Machine-learning estimates, not calculations

Task: estimate the estimated r2SCAN+rVV10 result for DyH2(111) [Fm-3m] deposited on Pd2Si(10-10) [P-62m].
Answer: work of separation 2.81 J/m²

Task: estimate the estimated r2SCAN+rVV10 result for YNi2(100) [Fd-3m] deposited on IrO2(110) [P4_2/mnm].
Answer: work of separation 3.98 J/m²

Task: estimate the estimated r2SCAN+rVV10 result for SrN2O6(110) [Pa-3] deposited on Sc2Se3(001) [Fddd].
Answer: work of separation 0.62 J/m²

Task: estimate the estimated r2SCAN+rVV10 result for TbAs(100) [Fm-3m] deposited on AlAs(100) [F-43m] (remark: this method failed a lab check: work of separation).
Answer: work of separation 1.24 J/m²

Task: estimate the estimated r2SCAN+rVV10 result for Ti3AlC(100) [Pm-3m] deposited on BaWO4(001) [I4_1/a] (remark: this method failed a lab check: work of separation).
Answer: work of separation 1.41 J/m²

Task: estimate the estimated r2SCAN+rVV10 result for MoP(10-10) [P-6m2] deposited on Bi2Se3(0001) [R-3m] (remark: this method failed a lab check: work of separation).
Answer: work of separation 0.46 J/m²

Q: What does estimated r2SCAN+rVV10 give for Ir(100) [Fm-3m] deposited on Ag2SiS3(001) [P2_1/c] (remark: this method failed a lab check: work of separation)?
A: The work of separation is 1.7 J/m².

Q: What does estimated r2SCAN+rVV10 give for Ta2AlC(0001) [P6_3/mmc] deposited on Bi2O2Te(112) [I4/mmm] (remark: this method failed a lab check: work of separation)?
A: The work of separation is 2.08 J/m².

Q: What does estimated r2SCAN+rVV10 give for TiAl(101) on PbWO4(001) (scheelite structure) (remark: this method failed a lab check: a work of adhesion's change between two substrates)?
A: The work of separation is 1.77 J/m².

Task: estimate the estimated r2SCAN+rVV10 result for Fd-3m SrPd2(100) on P6/mmm YCu5(10-10).
Answer: work of separation 2.54 J/m²

Task: estimate the estimated r2SCAN+rVV10 result for MgAu(100) [Pm-3m] deposited on CaPtO3(010) [Cmcm] (remark: this method failed a lab check: work of separation).
Answer: work of separation 4.77 J/m²

Q: What does estimated r2SCAN+rVV10 give for CuAl(11-2) [C2/m] deposited on Hf2Si(101) [I4/mcm]?
A: The work of separation is 3.42 J/m².

Q: What does estimated r2SCAN+rVV10 give for P63/mmc Cd(0001) on Pnma YScO3(100) (remark: this method failed a lab check: work of separation)?
A: The work of separation is 0.68 J/m².

Task: estimate the estimated r2SCAN+rVV10 result for Pb(111) on SrMoO4(001) (scheelite structure) (remark: this method failed a lab check: a work of adhesion's change between two substrates).
Answer: work of separation 0.35 J/m²

Task: estimate the estimated r2SCAN+rVV10 result for AcH2(111) [Fm-3m] deposited on Zr5Si3(0001) [P6_3/mcm].
Answer: work of separation 1.9 J/m²

Task: estimate the estimated r2SCAN+rVV10 result for InGaAs2(100) [P-4m2] [zincblende (110)] deposited on InP(100) [F-43m].
Answer: work of separation 1.43 J/m²